Values estimated by a neural network for materials that may not exist (not simulated directly).

With ML-r²SCAN with HSE06 band edges, we obtain for the Nb3Te/InP(100) interface (remark: this method failed a lab check) an electron barrier of 0.3 eV.

With ML-r²SCAN with HSE06 band edges, we obtain for CuSe2 on Si(001), with segregated Mo (remark: this method failed a lab check) an electron barrier of 0.3 eV.

With ML-r²SCAN with HSE06 band edges, we obtain for the ScGa/AlAs(001) interface (remark: this method failed a lab check) an electron barrier of 0.5 eV.

With ML-r²SCAN with HSE06 band edges, we obtain for YS on GaAs(110) (remark: this method failed a lab check) an electron barrier of 0.8 eV.

With ML-r²SCAN with HSE06 band edges, we obtain for the YSb/O-terminated diamond(100) interface (remark: this method failed a lab check) an electron barrier of 3.5 eV.

With ML-r²SCAN with HSE06 band edges, we obtain for the TiRe/β-Ga2O3(001) interface (remark: this method failed a lab check) an electron barrier of -0.1 eV.

Calculations on the NiBi2/AlP(001) interface with ML-r²SCAN with HSE06 band edges (remark: this method failed a lab check) yield an electron barrier of 0.8 eV.

Calculations on Cr3Ge on β-Ga2O3(001) with ML-r²SCAN with HSE06 band edges (remark: this method failed a lab check) yield an electron barrier of 0.7 eV.